Rough figures, taken from calculations and perturbed at random

Q: What does approximate HSE06 give for a phosphorus–vacancy defect pair (P_N–V_Ga) in gallium mononitride (remark: P_N–v_Ga can rearrange into a lower defect)?
A: The (2-/3-) charge transition level above the VBM is 2.8 eV.

Q: What does approximate HSE06 give for Cl on Se's site next to In on Zn's site in zinc-blende ZnSe in F-43m?
A: The pairing energy (positive means attraction) for (Cl_Se-In_Zn)^•• formed from Cl_Se^• + In_Zn^• is -0.48 eV.

Task: estimate the approximate HSE06 result for an arsenic–boron defect pair (As_Si–B_Si) in elemental silicon.
Answer: pairing energy (positive means attraction) for neutral pair from neutral constituents 1.87 eV

Q: What does approximate HSE06 give for a carbon–hydrogen defect pair (C_N–H_i) in boron nitride in F-43m?
A: The pairing energy (positive means attraction) for Fermi energy at the valence band edge is 0.98 eV.

Q: What does approximate r²SCAN give for vacancy-mediated oxygen diffusion on the germanium sublattice in germanium (q = 0) (remark: At the lowest form or the saddle a carrier is only weakly bound, and spreads over much of the supercell)?
A: The energy barrier for three-dimensional migration is 0.96 eV.

Task: estimate the approximate HSE06 result for a silicon–vacancy defect pair (Si_Y–V_Y) in C-type yttrium(III) oxide (remark: the host may rearrange around Si_Y–v_Y(-4); Si_Y–v_Y(-4) may not be converged; some electrons of Si_Y(-2) may be the host's own).
Answer: pairing energy (positive means attraction) for Fermi energy at the conduction band edge 0.1 eV

Task: estimate the approximate HSE06 result for the hafnium vacancy in monoclinic hafnium dioxide in P2_1/c (remark: the host may rearrange around v_Hf(-1); v_Hf(-4) may not be converged).
Answer: (1-/4-) charge transition level below the CBM 3.92 eV

Q: What does approximate HSE06 give for a magnesium–tungsten defect pair (Mg_Hf–W_Hf) in ordered Hf0.5Zr0.5O2 in Pc (alloy with ordered site occupancy) (remark: the host may rearrange around Mg_Hf–W_Hf(+3); the host may rearrange around Mg_Hf–W_Hf(+2))?
A: The (3+/2+) charge transition level above the VBM is 0.56 eV.